Neural-network predictions for materials that may not exist (not simulated directly):

compound	space group	case	functional	remark	result
amorphous Si$_{0.9}$B$_{0.1}$O$_{1.95}$ on a SiGe substrate	-	-	ML-r2SCAN with hybrid band edges	a learned potential made the glass; this method failed a lab check	electron barrier 3.71 eV
Zn$_{3}$UN$_{4}$	Pmn2$_{1}$, No. 31	U on the Zn site	ML-r2SCAN with HSE06 band edges	further charges may be stable	transition level above valence band (+1/0) 2.34 eV